Estimated by a model fitted to DFT

compound	symmetry	system	functional	remark	result
InP	-	P-site F neighboring In-site Ti	ML-HSE	shallow levels aren't counted	trap depth Ec − Et (+3/+2) 0.99 eV
zinc-blende SiC	-	C-site N neighboring C-site S	ML-predicted HSE	-	pairing energy (positive means attraction) for neutral pair from neutral constituents -0.11 eV
AlN	-	Al-site Li neighboring an interstitial Cl atom	ML-HSE	-	pairing energy (positive means attraction) for (Li_Al–Cl_i)⁻¹ from Li_Al⁻² + Cl_i⁺¹ 2.45 eV
ordered Hf0.5Zr0.5O2	No. 7	Hf-site As neighboring O-site S, an ordered alloy	ML-predicted HSE	shallow levels aren't counted	trap depth Ec − Et (+3/+1) 3.69 eV
zircon-type HfSiO4	-	Si-site B neighboring Hf-site C	ML-estimated HSE	shallow levels aren't counted	trap level Et − Ev (+3/+2) 0.04 eV
rutile GeO2	-	Ge vacancy neighboring an interstitial Cu atom	estimated HSE	shallow levels aren't counted	trap level Et − Ev (-2/-3) 2.82 eV
β-Ga2O3	C2/m	Li on Ga's site next to interstitial Fe	ML-predicted HSE	shallow levels aren't counted	trap level Et − Ev (0/-1) 3.24 eV
corundum (Al2O3)	-	interstitial H atom neighboring an interstitial Li atom	estimated HSE	shallow levels aren't counted	trap depth Ec − Et (0/-2) 0.02 eV
InGaZnO4	P2/m	Sr on Zn's site next to a vacancy of Ga, an ordered alloy	ML-estimated HSE	-	pairing energy (positive means attraction) for (Sr_Zn–V_Ga)⁻³ from Sr_Zn⁰ + V_Ga⁻³ 0.47 eV
monoclinic HfO2	No. 14	Ni diffusing interstitially, q = +1	estimated HSE	-	migration barrier 2.62 eV
C	Fd-3m	B on C's site next to interstitial Mn	surrogate HSE	shallow levels aren't counted	trap depth Ec − Et (0/-1) 0.18 eV
GaN	-	Ga-site Re neighboring Ga-site Zr	ML-predicted HSE	shallow levels aren't counted	trap level Et − Ev (+2/+1) 2.01 eV